Calculated results with some random noise added

1. monoclinic hafnium oxide, V_O-mediated N_O diffusion, charge state +1: approximate r2SCAN meta-GGA barrier to migration in the [1 -1 0] direction 2.02 eV
2. beta-silicon carbide, C vacancy complexed with a substitutional O impurity at the C site: approximate HSE06 hybrid DFT association energy (energy released on pairing) for (O_C-V_C) (q = +2) formed from O_C (q = +2) + V_C (q = 0) 1.38 eV
3. wurtzite AlN (space group P63mc), Li on Al's site next to Zn on Al's site: approximate HSE06 hybrid DFT association energy (energy released on pairing) for (Li_Al-Zn_Al) (q = +1) formed from Li_Al (q = +1) + Zn_Al (q = 0) 0.44 eV